Values estimated by a neural network for real and hypothetical materials:

## ZnF₂(101)/Te₂SeO₇(010) [Pmn2₁], fit 3
ML-r²SCAN+rVV10 results
interfacial dipole: 0.69 eV

## Fm-3m SnF3(110) on P63mc InN(0001)B, fit 2
ML-r²SCAN+rVV10 results
interfacial dipole: 1.06 eV